Estimates, from a fitted model

# ML-estimated second-order elastic constant C44 [GPa]; ML-estimated characteristic Debye temperature [kelvins]; ML-estimated volume per atom [Å³]
Al2GaCo3 130 564 11.79
W0.96Ta0.04Se2 17.9 228 20.3
GdMg2Cu 33.5 265 21.9
Fe23C6 16.7 400 10.10
KCa3Lu3Tl3F19 25.1 260 15.43
AlIn3Sb4 32.3 222 32.6
Cu0.96Au0.04 74 331 11.99
titanium orthosilicate 87 727 10.76
Al0.8Co4.74Ni1.58W0.88 127 447 11.55
Tl6CuTe10 13.7 130 32.3